LaY₃Pd₁₂ [P4/mmm] was studied in ML-r2SCAN, where its wavelength of the reflectance dip equals 632 nm.

Ba₆Ra₁₂As₄N₅ [C2/m] was studied in ML-r²SCAN+rVV10, where its lowest-energy plasmon equals 7.0 eV.

Within ML-r²SCAN+rVV10, GeSeS [C2/m] (at 300 K) is found to have a heat-capacity-weighted mean anharmonic linewidth relative to frequency (%) of 1.84.

Within ML-r2SCAN, Y₅Po [P4₂mc] is found to have a Debye temperature θD of 231 K.

RaBaCaIrO₆ [F-43m] was studied in ML-r2SCAN, where its TCW equals -297 K.

C₂₈H₁₈Eu₂N₄O₁₆Se₂ [P-1] was studied in ML-r²SCAN+rVV10, where its shear-wave speed cs equals 2.06 km s⁻¹.

Within ML-r²SCAN+rVV10, the MoS₂ (0001) (R3m)/CsPbBr₃ (010) (Pnma) interface is found to have a shortest interatomic distance across the interface of 3.36 angstrom.

Within ML-r²SCAN+rVV10, RaSrBr₄ [Amm2] is found to have an energy separation between the two highest valence bands of 0.056 eV.

Within ML-r2SCAN, Hf₃Rh₂Ga₄ [C2/m] is found to have a theoretical density of 11.4 g/cm^3.

Within ML-r2SCAN, ordered VAl₂.₅In₂.₅ [Cmcm] is found to have an interband contribution to ε2 at 1.5 eV of 39.9.

Within ML-r²SCAN+rVV10, InOF (indium oxyfluoride) [Cm] is found to have an effective mass of holes in the c direction of 4.3 m_0.

Within ML-r²SCAN+U shifted to the HSE06 gap, Hg2Ni2OF6 [Fd-3m] is found to have an ideal solar conversion efficiency of a 0.5 micron thick PV cell without phonon-assisted absorption of 2.1 %.